These notes report only estimates from a machine-learned model of what the named methods would give, not calculations or measurements. Some random noise has been added.

Based on estimated r2SCAN, the interface segregation energy for one Te atom in place of a host Si atom at the interface that silicon(001) forms with nickel diarsenide (remark: an idealized interface) is estimated at -1.9 eV.
For a single Li interstitial where trimolybdenum silicide (A15) meets silicon(110) (remark: an idealized interface), the estimated r2SCAN segregation energy per dopant atom is -0.6 eV.
Note that the estimated r2SCAN relaxed adhesion energy (work per area to split the interface, minimized over which surface keeps the impurity) for the barium(110)/B-terminated vanadium diboride (0001) stack with S at a dose of 5.0e14 cm^-2 between the layers (remark: not checked against measurements) is 2.18 J m⁻².
For Zr-terminated zirconium tin carbide (0001) coated with thallium(0001), with Cl at a coverage of 0.57 ML at the boundary (remark: this method has passed no lab check, and failed one on pairs that react), the relaxed work of separation (impurity left on the energetically preferred surface) expected from estimated r²SCAN+rVV10 is 0.6 J m⁻².
For a layer of silver(001) on a substrate of cobalt disilicide (111) with an amount of Cr equivalent to 2/3 ML sandwiched between them (remark: this method has passed no lab check, and failed one on pairs that react), estimated r²SCAN+rVV10 gives the relaxed adhesion energy (work per area to split the interface, minimized over which surface keeps the impurity) as 2.64 J m⁻².
The work of separation (relaxed, with the impurity staying on whichever surface gives the lower energy) that estimated r2SCAN assigns to tin(100) deposited over 1.2e15 N atoms per square centimetre on platinum silicide (210) (remark: not checked against measurements) is 1.1 J m⁻².
For As on Ge's site next to Ru on Ge's site in zinc-blende SiGe (F-43m, an ordered alloy), estimated HSE06 gives the E_bind for neutral defects (energy released on pairing) as 1.2 eV.
If you need the segregation energy (energy change on moving the dopant from inside the semiconductor to its most stable interface site) for the Si-on-Ge substitution at the buried interface of zirconium monosilicide-covered germanium(001) (remark: an idealized interface), estimated r2SCAN gives -0.1 eV.
Question: For a vacancy of Ge next to Au on Ge's site in diamond-cubic Ge (Fd-3m), what is the binding energy (positive if they attract) (between neutral defects) in estimated HSE06? Answer: 1.11 eV.
Q: What is the estimated r²SCAN+rVV10 impurity-modified work of separation for an interface holding H at an areal density of 6.1 nm^-2 between thallium(0001) and niobium monoboride (111) (remark: this method has passed no lab check, and failed one on pairs that react)? A: about 1.3 J m⁻².
Turning to amorphous Al0.6Nd0.4O1.5 on silicon(001) with the Cu interstitial at the interface (remark: an idealized interface; a learned potential made the glass), the estimated r2SCAN segregation energy (minimum dopant energy over interface sites minus its energy within the semiconductor) amounts to -0.2 eV.
Result for copper(111) bonded to dititanium nitride (111) with 1.2e15 F atoms per square centimetre in between (remark: not checked against measurements), estimated r2SCAN level, interfacial work of separation (both surfaces relaxed, impurity retained by the one that binds it more strongly): 0.17 J m⁻².
Note that the estimated r2SCAN segregation energy (dopant energy at the best interface site minus that inside the semiconductor) for the platinum/silicon(001) heterointerface hosting Sb on the Si sublattice (remark: an idealized interface) is about -0.8 eV.
The pairing energy (positive if bound) for neutral pair from neutral constituents for an antimony-on-titanium substitution paired with an oxygen vacancy (Sb(Ti)–V(O)) in rutile (TiO2), according to estimated HSE06, is 0.25 eV.
With exchange and correlation described by estimated r2SCAN, the interfacial work of separation (both surfaces relaxed, impurity retained by the one that binds it more strongly) for an overlayer of copper(111) on zinc metatitanate (0001) with 10.5 C atoms per square nanometre at the buried interface (remark: not checked against measurements) is 0.19 J m⁻².
Note on a complex of one vacancy and one P and one As on adjoining lattice sites in diamond cubic silicon (Fd-3m, No. 227): total complex binding energy (summed formation energies of the neutral constituents minus that of the neutral cluster) with estimated HSE06 is 3.4 eV.
For the Al interstitial added to the Sb4V cluster in diamond-cubic Ge (Fd-3m), estimated HSE06 gives the interstitial binding energy (relative to the existing neutral cluster and a distant neutral interstitial, positive if bound) as 2.8 eV.
